Estimated by a model fitted to DFT

crystal; space group; case; functional; hopping barrier for long-range diffusion [eV]
ZrO2; P42/nmc; C migration by the interstitial mechanism, tetragonal, charge +4; estimated HSE06; 1.5